Machine-learning estimates, not calculations

| crystal | space group | case | method | remark | result |
|---|---|---|---|---|---|
| AlN | - | O_N–I_N complex | estimated HSE06 | shallow levels aren't counted | (+/-) transition level above the valence band 4.95 eV |
| wurtzite GaN | P63mc | P on N's site next to Re on Ga's site | ML-estimated HSE06 | shallow levels aren't counted | (3+/2+) triple donor level above the valence band 0.62 eV |
| diamond cubic Si | Fd-3m | interstitial Na next to interstitial Na | estimated HSE06 | shallow levels aren't counted | (2+/0) transition level above the valence band 0.98 eV |
| InP | - | W_In–O_P complex | ML-estimated HSE06 | - | complex binding energy for Fermi energy at mid-gap (energy cost of separating the pair) 0.39 eV |
| 4H-SiC | - | V_Si–P_C complex | estimated HSE06 | shallow levels aren't counted | (-/2-) double acceptor level above the valence band 2.39 eV |
| cubic BAs | - | Sn_B–Sb_B complex | ML-HSE06 | shallow levels aren't counted | (2+/+) double donor level below the conduction band 0.9 eV |
| α-quartz SiO2 | No. 154 | H_i–Br_O complex | ML-predicted HSE06 | - | complex binding energy for (Br_O-H_i)•• formed from Br_O• + H_i• (energy cost of separating the pair) -0.85 eV |
| ordered zinc-blende Si0.5Ge0.5 | No. 216 | nickel diffusing interstitially, 1+ charge state | ML-r²SCAN | - | migration barrier 0.31 eV |